Estimates from a network trained on simulations for possibly hypothetical materials (not first-principles results).

Calculations on Ga4As3P9N24 in Cmcm, No. 63 with ML-DFT (r2SCAN) yield a static dielectric constant ε0 of 12. Calculations on NiScYbRaF10 in P21/c, No. 14 with ML-DFT (r2SCAN) yield a static dielectric constant ε0 of 10. With ML-PBE0, we obtain for ordered Ca0.2Sr0.8O in P63, No. 173 a static dielectric constant ε0 of 16. Calculations on N2H7VO5As in P21, No. 4 with ML-r2SCAN+U+rVV10 and HSE06 yield a static dielectric constant ε0 of 6.2. With ML-DFT (r2SCAN), we obtain for CaV2O6 (calcium metavanadate) in P-31m, No. 162 a static dielectric constant ε0 of 50. With ML-DFT (r2SCAN), we obtain for Ba3Ga2Sb4 (barium gallium antimonide) in C2/c, No. 15 a static dielectric constant ε0 of 21. With ML-r2SCAN+U+rVV10 and PBEsol+U, we obtain for CoI2 (cobalt iodide) in P-3m1, No. 164 a static dielectric constant ε0 of 9. With ML-DFT (r2SCAN), we obtain for TaHf2Sb3O14 in R-3m, No. 166 a static dielectric constant ε0 of 17. Calculations on MgHgSeS in R3m with ML-r2SCAN and r2SCAN+rVV10 yield a static dielectric constant ε0 of 12. Calculations on C6H6ClNO2S in Cc, No. 9 with ML-r2SCAN and r2SCAN+rVV10 yield a static dielectric constant ε0 of 3.8. With ML-DFT (r2SCAN), we obtain for SrTiO2 in R-3m a static dielectric constant ε0 of 18. Calculations on Ba5O8 in C2/m with ML-PBEsol+U yield a static dielectric constant ε0 of 25.